Estimates for ideal, clean interfaces

We ran ML-estimated r²SCAN+rVV10 on Be (0001)/molybdenum disilicide-type MoSi2 (101) (remark: this method has passed no lab check, and failed one on pairs that react) and found that its work of separation is 2.91 J/m².
When a rhombohedral RbHoO2 (10-14)/TiO2 (101) (I4_1/amd) stack is calculated with ML-estimated r²SCAN+rVV10, the work of separation is 1 J/m².
When a monoclinic MoO2 (10-1)/hexagonal Ta2GaC (0001) stack is calculated with ML-estimated r²SCAN+rVV10, the work of separation is 4.09 J/m².
When a cubic Rh (100)/rhombohedral B6O (10-11) stack is calculated with ML-estimated r²SCAN+rVV10 (remark: this method failed a lab check: work of separation), the work of separation is 3.77 J/m².
We ran ML-estimated r²SCAN+rVV10 on P6222 TaGe2(0001) on F-43m InP(100) (remark: this method failed a lab check: work of separation) and found that its work of separation is 2.03 J/m².
We ran ML-estimated r²SCAN+rVV10 on a tetragonal In (110)/cubic TiIr3 (110) stack and found that its work of separation is 3.66 J/m².
When Ta (110)/Mo-terminated A15-type Mo3Si (001) is calculated with ML-estimated r²SCAN+rVV10 (remark: this method has passed no lab check, and failed one on pairs that react), the work of separation is 4.53 J/m².
We ran ML-estimated r²SCAN+rVV10 on Pna21 MgGeN2(100) on P-3m1 BaMg2P2(10-11) and found that its work of separation is 1.05 J/m².
When a hexagonal Hf2S (10-12)/tetragonal MoSi2 (001) stack is calculated with ML-estimated r²SCAN+rVV10, the work of separation is 3.68 J/m².
We ran ML-estimated r²SCAN+rVV10 on Pt(111) on NiGe(011) (MnP structure) (remark: this method has passed no lab check, and failed one on pairs that react) and found that its work of separation is 3.43 J/m².
When a hexagonal TiB2 (0001)/orthorhombic MoO3 (100) stack is calculated with ML-estimated r²SCAN+rVV10 (remark: this method failed a lab check: work of separation), the work of separation is 4.8 J/m².
We ran ML-estimated r²SCAN+rVV10 on a rhombohedral Ba3V2O8 (0001)/trigonal MgBr2 (0001) stack and found that its work of separation is 0.22 J/m².
We ran ML-estimated r²SCAN+rVV10 on a cubic ZrRu (100)/hexagonal TaS2 (0001) stack and found that its work of separation is 3.43 J/m².
We ran ML-estimated r²SCAN+rVV10 on a monoclinic Ni5Ge3 (100)/cubic Ca (111) stack and found that its work of separation is 2.49 J/m².
We ran ML-estimated r²SCAN+rVV10 on a TaN (11-20) (P-62m)/cubic SrTl (100) stack and found that its work of separation is 2.67 J/m².
When a hexagonal WN (10-10)/orthorhombic YCuS2 (100) stack is calculated with ML-estimated r²SCAN+rVV10 (remark: this method failed a lab check: work of separation), the work of separation is 0.42 J/m².
We ran ML-estimated r²SCAN+rVV10 on a cubic YIr2 (100)/monoclinic TaTe2 (20-1) stack and found that its work of separation is 1.62 J/m².
When an orthorhombic Pd7Se4 (010)/rhombohedral MgAl2Se4 (0001) stack is calculated with ML-estimated r²SCAN+rVV10 (remark: this method failed a lab check: work of separation), the work of separation is 0.57 J/m².
We ran ML-estimated r²SCAN+rVV10 on CuZn(110) on ZrO2(111) (baddeleyite structure) (remark: this method failed a lab check: a work of adhesion's change between two substrates) and found that its work of separation is 0.9 J/m².
We ran ML-estimated r²SCAN+rVV10 on a cubic CoGa (110)/orthorhombic SrTa2O6 (100) stack (remark: this method failed a lab check: work of separation) and found that its work of separation is 0.7 J/m².
We ran ML-estimated r²SCAN+rVV10 on a cubic TiN (100)/orthorhombic RuB2 (001) stack and found that its work of separation is 3.29 J/m².
We ran ML-estimated r²SCAN+rVV10 on P63/mmc Dy(0001) on Fm-3m Li2O(111) (remark: this method failed a lab check: work of separation) and found that its work of separation is 0.69 J/m².
When Pm-3n Nb3Au(111) on P-3m1 CaZn2As2(0001) is calculated with ML-estimated r²SCAN+rVV10 (remark: this method failed a lab check: work of separation), the work of separation is 2.8 J/m².
We ran ML-estimated r²SCAN+rVV10 on a cubic VTc (110)/rhombohedral MgAl2Se4 (0001) stack (remark: this method failed a lab check: work of separation) and found that its work of separation is 0.79 J/m².